Estimates, from a fitted model

For each compound: ML-estimated melting point [K]; ML-estimated average volume per atom [Å³]; ML-estimated formation enthalpy [eV/atom]
ZrPt2 | 2203, 17.01, -1.02
Ce3InO0.8219C0.1121N0.025 | 1596, 25.5, -1.35
I3N [R-3] | 305, 36.7, 0.35
P0.1S0.9 | 419, 25.9, -0.12
KMg4Ta2Ti2N9 | 1954, 13.05, -1.31
KSrBr3 | 920, 35.3, -2.31
GdB | 1845, 17.72, -0.47
MoSc | 1855, 18.89, -0.07